# Neural-network predictions for possibly hypothetical materials

With ML-HSE06, we obtain for CaZr2SnS6 in C2/m a predicted E_gap of 1.55 eV.